Estimated by a model fitted to DFT

W(100) (Pm-3n) on a BaTe(100) (Fm-3m) substrate | ML-r2SCAN+rVV10 (remark: this method failed a lab check: work of separation) | work of separation per unit area: 1.67 J m⁻²
Ru(10-11) (P6_3/mmc) on a B(01-12) (R-3m) substrate | ML-r2SCAN+rVV10 (remark: this method failed a lab check: work of separation) | work of separation per unit area: 5.09 J m⁻²
P-3m1 PtS2(0001) on P-3m1 SrZn2P2(0001) | ML-r2SCAN+rVV10 | work of separation per unit area: 0.45 J m⁻²
ScPd3(111) (Pm-3m) on a Ba2PCl(0001) (R-3m) substrate | ML-r2SCAN+rVV10 (remark: this method failed a lab check: work of separation) | work of separation per unit area: 0.83 J m⁻²